Estimates, from a fitted model

Columns: ML-estimated lattice constant c [Å]; ML-estimated Hill shear modulus [GPa]; ML-estimated heat of formation [eV/atom]
hexagonal NaGe₅H₅ (P6₄22) 9.7 13.1 0.05
tetragonal CsGaN₂Na₂ (I4/mmm) 9.3 27.3 -0.34
rhombohedral Nd₀.₆₂Pb₀.₃₈MnO₃ (R3̄c) 13.6 74 -2.5
B2Zr2W (P4/mbm) 3.15 153 -0.70
Cs0.72Rb1.28SiCu3F12 (R-3) 12.3 18.6 -2.6
PbHf0.1Ti0.9O3 (P4mm) 4.38 45.2 -2.5
tetragonal NaSi₂Cu (P4/mmm) 6.9 27.2 -0.03
hexagonal MgRh₃ (P6₃/mmc) 8.4 77 -0.23
tetragonal La₃Nd₂Si₅ (P4/mnc) 9.5 43.6 -0.8
tetragonal Hf₂IrC₂ (I4/mmm) 10.3 121 -0.9
tetragonal Ta₂CrSi₂ (P4/mbm) 4.00 129 -0.52
rhombohedral BaMnFeBiO₆ (R3̄c) 14.7 57 -2.0
tetragonal Sr₂TiTaS₆ (I4/m) 10.1 30.1 -1.8
hexagonal PrZn₅ (P6/mmm) 4.54 44.9 -0.35
Zn3Co2F2O5 (I4/mmm) 10.4 57 -1.8
trigonal KMn₃Nb₂O₉ (P3̄m1) 10.8 53 -2.5